Machine-learning estimates, not calculations

We ran surrogate r2SCAN+rVV10 on I4/mmm TaNi2(110) on I-42m V3S(110) and found that its work of separation is 3.77 J m⁻². When P-3m1 PtSe₂(0001) on top of P2₁3 CoSi(111) is calculated with surrogate r2SCAN+rVV10, the work of separation is 2.23 J m⁻². When Pnma TiB(210) on P6/mmm SrAg5(10-10) is calculated with surrogate r2SCAN+rVV10, the work of separation is 2.1 J m⁻². We ran surrogate r2SCAN+rVV10 on the fluorite-type CdF₂(111)–Ir(001) interface (remark: this method failed a lab check: a work of adhesion's change between two substrates) and found that its work of separation is 0.89 J m⁻². When P6₃/mcm Ti₅Si₃(0001) on top of R-3m Sb₂Te₃(0001) is calculated with surrogate r2SCAN+rVV10 (remark: this method failed a lab check: work of separation), the work of separation is 2.15 J m⁻². When I4/mcm Ta₂Si(112) on top of P4₁2₁2 SiO₂(101) is calculated with surrogate r2SCAN+rVV10 (remark: this method failed a lab check: work of separation), the work of separation is 2.92 J m⁻². We ran surrogate r2SCAN+rVV10 on Pm-3n V₃Sb(100) on top of P6₃/mmc Cr₂AlC(0001) and found that its work of separation is 4.52 J m⁻². When Pnma SrZrO3(010) on Immm Li2PdO2(001) is calculated with surrogate r2SCAN+rVV10, the work of separation is 1.65 J m⁻².